Estimates, from a fitted model

# ML-estimated volume per atom [Å³]; ML-estimated formation enthalpy [eV per atom]
Se0.2I0.8: 40, 0.03
Nb4IO12: 13.7, -2.47
PbAl3ON7H3: 12.1, -0.63
GdGa3(BiO3)4: 14.3, -1.92
RbMgH2Se2ClO6: 15.2, -1.50
MnH9Br3N2O2: 12.5, -0.84
YbLiAs2O7: 12.7, -2.25
Rb2FeGeS4: 27, -1.02
Ba2Au2S5: 26, -1.11
tungsten vanadium oxide (W2V2O9): 11.5, -2.38
KCr5Se8: 21, -0.81
rubidium cesium manganese chloride (Rb3CsMnCl6): 32, -2.11
potassium rubidium beryllium fluoride (KRb2BeF5) (P4/mbm): 17.2, -3.24
terbium thallium chloride (TbTl3Cl6): 30, -1.68
Rb2Na2Sm4Nb2O13: 15.5, -3.10
rubidium terbium oxide (RbTbO2): 17.3, -2.99
CsAlLuP2HO9: 13.4, -2.90
potassium gallium strontium telluride (KGaSrTe3) (Cmcm): 35, -1.16
InSbPt3: 18.3, -0.50
Rb6CrGeO8: 20, -1.92
K7Cl3O2 (I4/mmm): 28, -1.75
zinc molybdenum tungsten oxide (Zn2MoWO7): 11.3, -2.02
cesium neodymium mercury telluride (CsNdHgTe3): 38, -1.13
InSe0.95S0.05: 28, -0.61